Estimated by a model fitted to DFT

The +4 state of Nb in interstitial configuration in SiC (F-43m) (3C) was studied in surrogate r2SCAN, where its long-range migration barrier equals 2.66 eV. Within ML-predicted r2SCAN, B on interstitial sites [+3] in C (Fd-3m) (diamond-cubic) is found to have a long-range migration barrier of 1.26 eV. Within ML-predicted r2SCAN, interstitial Fe in the +3 charge state in polar orthorhombic HfO2 is found to have a diffusion barrier of 2.95 eV. Migration of interstitial S in CdTe (F-43m) (zinc-blende, charge -2) was studied in ML-predicted HSE06, where its migration enthalpy equals 1.08 eV. The +4 state of Ti atom at an interstitial site in Cu2O (cuprite) was studied in surrogate r2SCAN, where its kinetic barrier to long-range diffusion equals 0.9 eV. Diffusing Ba interstitials in charge state +2 in InGaAs2 (P-4m2) (ordered zinc-blende) was studied in ML-HSE06, where its rate-limiting migration barrier equals 1.24 eV. Diffusing N interstitials [+1] in Sc2O3 (bixbyite) was studied in ML-estimated r2SCAN, where its long-range migration barrier equals 1.75 eV. Interstitial In atoms in the +3 charge state in zircon, ZrSiO4 was studied in ML-estimated r2SCAN, where its energy barrier for diffusion (excluding formation) equals 0.37 eV. Interstitially diffusing Br in the +3 charge state in GeO2 (rutile) was studied in surrogate r2SCAN, where its hopping barrier for long-range diffusion equals 1.38 eV. Within ML-predicted HSE06, Sb(i) in charge state -1 in ZnTe (zinc-blende) is found to have a migration barrier of 0.84 eV. Within surrogate r2SCAN, diffusing Ge interstitials, q = 0 in SnO (tetragonal) is found to have a migration energy of 0.8 eV. Mn on interstitial sites in charge state 0 in HfZrO4 (Pc) (ordered ferroelectric) was studied in ML-r2SCAN, where its long-range migration barrier equals 1.85 eV.